## BaRh₂ (P6/mmm), (0001) facet
an ML model of the study of adsorption in HSE06 (starting from r²SCAN's structures) results
HSE06 adsorption energy of H: -0.61 eV

## LiBa2InTe3 (P-3m1)
ML-HSE06 results
estimated energy band gap: 1.55 eV

## Hf₁₀In₃Sn₃ (P-62m)
ML-r²SCAN+rVV10, quasi-harmonic to first order results
r²SCAN orientation-averaged coefficient of linear thermal expansion at 300 K: 7.9 ppm/°C

## Ba₄Sr₂Y₃Sb₃O₁₈ (P1), (110) facet
ML-r2SCAN results
surface energy per unit area: 1.25 J m⁻²

## Ca₂Al₄FeOs (F222)
ML-r²SCANh results
estimated energy band gap: 0.08 eV

## Y3InO6 (R-3), Ti on Y's site, in the growth that favours it most
ML-r²SCAN with HSE06 band edges results
remark: further charges may be stable
defect formation energy at mid-gap: 0.74 eV

## Ga₃MoAu₄O₈ (R-3m)
ML-r2SCAN results
formation energy from the elements: -1.29 eV atom⁻¹

## SrPd₃O₆ (Cmmm)
ML-r2SCAN results
G-modulus: 64 GPa

## CaCu₅Ga₂ (Immm)
ML-r2SCAN results
plasma energy: 6.14 eV

## In₀.₁₈₇₅Ga₀.₈₁₂₅As₀.₃₁₂₅Sb₀.₆₈₇₅–GaPSb (Sb fraction 0.875) heterointerface (substrate: InP(001))
ML-HSE06 + spin-orbit coupling results
remark: this method failed a lab check
valence band step from GaP₀.₁₂₅Sb₀.₈₇₅ to In₀.₁₈₇₅Ga₀.₈₁₂₅As₀.₃₁₂₅Sb₀.₆₈₇₅: -0.04 eV

## Ag₂CdGeS₃Se (Cm), sulfur vacancy, in the growth that favours it most
ML-r²SCAN+rVV10 with HSE06 band edges results
remark: further charges may be stable
defect formation energy at mid-gap: 1.53 eV

## Cs₉Na₃Tl₄Br₁₆ (Pmm2)
ML-r²SCAN+rVV10 results
me*: 0.83 m₀